{"compound": "Pnma LaGaO3(100) on F-43m ZnS(110)", "method": "ML-r²SCAN+rVV10", "shortest film–substrate distance [Å]": 2.02}
{"compound": "orthorhombic TaB (010) with a cubic SrS (100) overlayer", "method": "ML-r²SCAN+rVV10", "shortest film–substrate distance [Å]": 2.61}
{"compound": "P-4m2 HgCdTe2(001) [zincblende (100)] on Pbam PbZrO3(001)", "method": "ML-r²SCAN+rVV10", "shortest film–substrate distance [Å]": 2.37}
{"compound": "orthorhombic VB (010) with a cubic ScN (100) overlayer, lattice match 2", "method": "ML-r²SCAN+rVV10", "shortest film–substrate distance [Å]": 1.99}
{"compound": "tetragonal Cu2ZnGeS4 (001) with a rhombohedral KSmS2 (10-14) overlayer", "method": "ML-r²SCAN+rVV10", "shortest film–substrate distance [Å]": 2.26}
{"compound": "cubic Nb3Ge (100) with a hexagonal Ti2AlN (0001) overlayer", "method": "ML-r²SCAN+rVV10", "shortest film–substrate distance [Å]": 2.58}
{"compound": "Pbcn Rh2O3(100) on P4/nmm WO3(001)", "method": "ML-r²SCAN+rVV10", "shortest film–substrate distance [Å]": 2.05}
{"compound": "cubic BN (110) with a cubic AcH2 (110) overlayer", "method": "ML-r²SCAN+rVV10", "shortest film–substrate distance [Å]": 2.24}
{"compound": "cubic CuBr (100) with a cubic PbSe (100) overlayer", "method": "ML-r²SCAN+rVV10", "shortest film–substrate distance [Å]": 2.34}
{"compound": "tetragonal WO3 (001) with a hexagonal Ti2GaN (0001) overlayer", "method": "ML-r²SCAN+rVV10", "shortest film–substrate distance [Å]": 1.98}
{"compound": "tetragonal CuGaSe2 (110) with a cubic BeSe (110) overlayer", "method": "ML-r²SCAN+rVV10", "shortest film–substrate distance [Å]": 2.23}
{"compound": "tetragonal Cu2ZnSnS4 (001) with a cubic Au (100) overlayer", "method": "ML-r²SCAN+rVV10", "shortest film–substrate distance [Å]": 2.49}
{"compound": "Fm-3m ThP(100) on I-42m NiSi3P4(101)", "method": "ML-r²SCAN+rVV10", "shortest film–substrate distance [Å]": 2.57}
{"compound": "I4/mmm XeF2(101) on I-4 Cu2ZnSnSe4(100)", "method": "ML-r²SCAN+rVV10", "shortest film–substrate distance [Å]": 1.89}
{"compound": "rhombohedral KBiS2 (11-20) with a cubic Al (111) overlayer, lattice match 2", "method": "ML-r²SCAN+rVV10", "shortest film–substrate distance [Å]": 2.34}
{"compound": "Im-3m W(110) on R-3c FeBO3(0001)", "method": "ML-r²SCAN+rVV10", "shortest film–substrate distance [Å]": 2.01}